Estimates for ideal, clean interfaces

film of CoSi2(110) on SrMnO3(110)
functional: surrogate r2SCAN+rVV10
remark: this method failed a lab check: work of separation
work of separation per unit area: 2.37 J/m^2

P21/c Pd7Se2(10-1) on Fm-3m Rh2P(100)
functional: surrogate r2SCAN+rVV10
work of separation per unit area: 3.22 J/m^2

film of LaOS(110) on AgCu2PS4(010)
functional: surrogate r2SCAN+rVV10
work of separation per unit area: 0.74 J/m^2

film of YbIn(110) on Bi4Se3(0001)
functional: surrogate r2SCAN+rVV10
work of separation per unit area: 1.1 J/m^2

Fm-3m Ni(100) on Pnma BaCl2(001)
functional: surrogate r2SCAN+rVV10
remark: this method failed a lab check: work of separation
work of separation per unit area: 0.73 J/m^2

Cmcm YGe(001) on I4/mcm CoSn2(100)
functional: surrogate r2SCAN+rVV10
work of separation per unit area: 1.57 J/m^2

film of Ti6O(0001) on cubic CdSe(100)
functional: surrogate r2SCAN+rVV10
remark: this method failed a lab check: work of separation
work of separation per unit area: 2.61 J/m^2

Fm-3m PtSn2(111) on F-43m VFeSb(110)
functional: surrogate r2SCAN+rVV10
remark: this method failed a lab check: work of separation
work of separation per unit area: 1.91 J/m^2